Estimates, from a fitted model

For each compound: ML-estimated Young's modulus E [GPa]; ML-estimated volume per atom [Å³]; ML-estimated highest phonon frequency [wavenumbers]
Ge₀.₉₈In₀.₀₂Te is 53 27.4 136
Cr₂NbVO₈ is 190 11.58 907
V₁.₀₈Sc₀.₉₂ is 80 18.68 254
Cu₂Ca is 63 18.38 222
Fe₃AlN is 330 10.35 634
SnSi3Se4 is 40 24.6 448
Ga₄Cl₆O₂₇ is 52 13.20 1227
Ba₀.₉₂Ni₄Sb₁₀.₁₂Sn₁.₈₈ is 110 23.6 220
InZn₃N is 90 15.11 369
Sc0.4Ta0.6Co2 is 230 13.13 344
Cu₇La₂ is 70 17.57 207
SiBMo [Cmcm] is 430 11.25 650
Ba₀.₉₂Ni₄Sb₇.₉₁Sn₄.₀₉ is 110 23.6 208
ScO2 is 230 10.66 855
Mn₀.₄₅W₀.₅₅C is 440 9.77 822
AlFe2C [P63/mmc] is 240 10.57 647